Machine-learning estimates for materials that may not exist.

[ML-DFT (r2SCAN)] monoclinic Rh8BMo2 (space group C2/m, monoclinic): Re εr at 633 nm wavelength = -18.1
[ML-DFT (r2SCAN)] Sr2YAg5S6 (space group C2/m), (10-1) surface: estimated E_gap at the surface = 1.57 eV
[ML-r2SCAN+D4] orthorhombic BiAsTe3 (space group Pnma, orthorhombic): V/N = 33.0 Å³ per atom
[ML-DFT (r2SCAN)] monoclinic lithium orthotantalate (space group P2/c, monoclinic), T = 300 K: median speed of heat-carrying phonons = 3.23 km/s
[ML-DFT (r2SCAN)] tetragonal La4Cu4O4SeS3 (space group P4mm, tetragonal): polaron-renormalized electron effective mass = 0.83 m_e
[ML-DFT (r2SCAN)] BaCa2LaH9 (space group C2221), at 300 K: heat capacity at constant volume (Cv) = 1.60 MJ/(m³ K)
[ML-DFT (r2SCAN)] rhombohedral Al3Mn2Ga2 (space group R-3m, rhombohedral): highest plasma frequency ωp in any direction = 3.63 eV
[ML-DFT (r2SCAN)] hexagonal Li24As7P (space group P-62m, hexagonal): electron effective mass along c = 0.35 m_e
[ML-hybrid DFT (HSE06)] MgGeN2 (space group I-42d), V on Mg's site (remark: further charges may be stable): Ec − ε(+/0) = 0.90 eV
[ML-DFT (r2SCAN)] monoclinic Y7H2O7F5 (space group C2/m, monoclinic): estimated direct band gap with SOC = 4.70 eV
[ML-DFT (r2SCAN)] Ba2Sb8S5 (space group P21): ionic dielectric constant = 12.0
[ML-DFT (r2SCAN)] rhombohedral U3Co7Ni6 (space group R-3m, rhombohedral): reflectance (λ = 550 nm) = 60.7 %
[ML-r2SCAN+rVV10] melt-quenched amorphous silicon sodium phosphorus oxide (Na/(Si+Na+P) = 0.32, P/(Si+Na+P) = 0.07) (remark: a learned potential made the glass): average distance between bonded atoms = 1.905 Å
[ML-DFT (r2SCAN)] Y7Al2Pd4 (space group P4/mbm): interband imaginary permittivity ε″ at 3 eV = 9.0
[ML-DFT (r2SCAN)] tetragonal Hf2InAl (space group P4/mmm, tetragonal): θ_Debye = 299 K
[ML-r2SCAN shifted to the HSE06 gap] tetragonal sodium niobate (space group P4mm, tetragonal): ideal solar conversion efficiency of a 0.5 micron thick PV cell without phonon-assisted absorption = 0.0 %